These calculated values have been blurred a little, so none is exact.

In this work, the change in n-type Schottky barrier height for wide sample 2 of the Si0.5Ge0.5/amorphous Ti0.50(Si,Ge)0.50 junction with Ge replaced by S at site 7 of atomic plane 1 (neighbour shell of 3 Ti, 1 Ge and 2 Si) at the approximate HSE06 with spin–orbit coupling level is about 0.08 eV.
Using approximate r2SCAN, we find that the highest transition-state energy among solute hops for diffusion of yttrium-site indium via yttrium vacancies in rhombohedral yttrium oxyfluoride (3- charge state) is about 2.10 eV.
Turning to B in place of Ge or Si at the interface of Si0.75Ge0.25 on Si(001) (1.69×10¹⁴ per cm²) (remark: the alloy is an ordered stand-in), the approximate HSE06 interfacial segregation energy relative to bulk Si0.75Ge0.25 amounts to about 0.08 eV.
Estimated valence band discontinuity ΔEv (positive if higher in the first layer) for the InAlSb (In content 87.5%)/InAlSb (In content 68.75%) heterojunction, coherently strained to (001)-oriented InSb (approximate HSE06 with spin–orbit coupling): -0.16 eV.
Note that the approximate HSE06 interfacial segregation energy (Ge bulk reference) for the Ge/Si(111) heterostructure with an interfacial Ge or Si atom replaced by Be (1.95×10¹⁴ cm⁻²) is 0.23 eV.
The table lists the approximate r2SCAN+rVV10 with HSE06 band edges conduction band discontinuity ΔEc (positive if higher in the top layer) for MoTeS on WS2 as -0.97 eV.
If you need the highest transition-state energy among solute hops for diffusion of gold-site tin via gold vacancies in fcc gold, approximate r2SCAN gives 0.15 eV.
The approximate PBE0 data give the association energy (C_{O}• + Hf_{Ga}• → (C_{O}-Hf_{Ga})••, energy released on pairing) for C on O's site next to Hf on Ga's site in beta-Ga2O3 (C2/m) (remark: the host may rearrange around C_O–Hf_Ga(+2)) as about -0.3 eV.
